Approximate values from a learned model for known or invented materials.

crystal  space group  system  theory  remark  result
Ni₂CoTe₃  P2₁/m  -  ML-r2SCAN+rVV10  -  plasma frequency 2.6 eV
nickel ditelluride contact to ML gallium telluride  -  -  ML-r2SCAN+rVV10 with HSE06 band edges  this method failed a lab check  electron barrier 0.9 eV
(100) SrAg₂Ga₂ surface  I4/mmm  -  an ML model of the study of adsorption in HSE06 (starting from r2SCAN+rVV10's structures)  -  adsorption energy of H by HSE06 -0.2 eV
indium phosphide (111)A [F-43m] contacted by nickel ditelluride (0001) [P-3m1], coincidence cell 3  -  -  ML-r2SCAN+rVV10 with HSE06 band edges  this method failed a lab check  electron barrier 0.7 eV
Mg2SnC  P4mm  -  ML-r2SCAN+rVV10  -  estimated band gap 0.0 eV
In₀.₆₂₅Al₀.₀₆₂₅Ga₀.₃₁₂₅P/InₓGa₁₋ₓAs (x = 0.0625), pseudomorphic on GaAs(001)  -  -  ML-HSE06 + SOC  this method failed a lab check  hole barrier from the first layer into the second -0.5 eV
BL NiVSe₃  -  -  ML-r2SCAN+rVV10  this method failed a lab check  work of separation 0.37 J/m²
a-Ta–Ga–O (19.6 at.% Ta, 12.5 at.% Ga and 67.8 at.% O)  -  -  ML-r2SCAN meta-GGA  a learned potential made the glass  static dielectric constant 14
BaYMgSF₅  R3  -  ML-r2SCAN meta-GGA  -  static dielectric constant 13
LaRhPdGe2  P4/nmm  (001) surface  ML-r2SCAN meta-GGA  -  work function 2.9 eV
GaMoO₂  P2/c  -  ML-r2SCAN+U  -  plasma frequency 3.8 eV
Fm-3m CaTe(100) on F-43m GaAs(100)  -  -  ML-r2SCAN+rVV10 with HSE06 band edges  -  valence offset (film less substrate) -0.6 eV
cobalt(II) fluoride (100) [P4₂/mnm]/Ga₂AsP (112) [P-4m2] [zincblende (110)]  -  -  ML-r2SCAN+rVV10  this method failed a lab check  work of separation 0.8 J/m²
C₃₈H₃₈O₂  P-31c  -  ML-r2SCAN+rVV10  -  hole mass 8 m_e
(101) CuAu-I-type PtMn surface  -  -  ML-RPBE  -  adsorption energy of O by RPBE 0.2 eV
HfPd8Ga2  C2/m  -  ML-r2SCAN meta-GGA  -  shear modulus 44 GPa
AgZn₂InTe₄  I-42m  Li_Zn  an ML model of the study of a defect (r2SCAN, against HSE06's band edges)  further charges may be stable  defect's formation energy in mid-gap, under the growth that favours it 0.0 eV
Ba₃Co₆Sb₂As₄  I4/mmm  -  ML-r2SCAN+rVV10  -  bulk modulus 65 GPa
Cu₃Ag₈PtAu₁₂  R3m  -  ML-r2SCAN meta-GGA  -  plasma frequency 6.9 eV
lead sulfide (100) [Fm-3m]/gallium antimonide (100) [F-43m], coincidence cell 2  -  -  ML-r2SCAN+rVV10 with HSE06 band edges  -  valence offset (film less substrate) -0.7 eV
YInSe₂  R3m  -  ML-r2SCAN+rVV10  without LO-TO splitting  highest zone-center phonon frequency 206 cm-1
(110) Ti₄AlGe₇ surface  I-4m2  -  ML-GGA-PBEsol  -  surface energy 1.5 J/m2
NaLaTi2O6  Pmn21  -  ML-r2SCAN+U  -  mean electron effective mass 1.1 m_e
Cs₂LaCeB₃SbS₁₀  P-1  -  ML-r2SCAN+rVV10  -  estimated band gap 1.0 eV
Ti with Ca in solid solution (750 K)  -  -  ML-r2SCAN meta-GGA  -  free energy of segregation to grain boundaries -0.3 eV
indium (101) on B-ended aluminum diboride (10−14)  -  -  ML-r2SCAN+rVV10  this method failed a lab check  work of separation 1.4 J/m²
tantalum nitride (110) contact to ML zirconium disulfide  -  -  ML-r2SCAN+rVV10  -  unrelaxed work of separation 2.2 J/m²
Sc₅V₆NiB₆AsW₅  P2₁/m  -  ML-r2SCAN meta-GGA  -  estimated band gap 0.0 eV
Y4In3Cu  P4/mmm  (104) surface  ML-GGA-PBEsol  -  work function 3.7 eV
a-Al–Na–Si–O (27.6 at.% Al, 11.8 at.% Na, 4.4 at.% Si and 56.1 at.% O)  -  -  ML-r2SCAN meta-GGA  a learned potential made the glass  static dielectric constant 7.2
Mo with Mg in solid solution (900 K)  -  -  ML-r2SCAN meta-GGA  -  free energy of segregation to grain boundaries -0.5 eV
Ti  P63/mmc  dilute As solute  ML-r2SCAN meta-GGA  -  heat of solution from its element -1.7 eV